{"compound": "Sr6Bi2PN", "space_group": "P21/c", "method": "ML-r²SCAN+rVV10", "hole eff. mass [m0]": 0.74}
{"compound": "single-layer GeSe/W(111) interface", "method": "ML-r²SCAN+rVV10 with HSE06 band edges", "remark": "this method failed a lab check", "ΦBn [eV]": 1.10}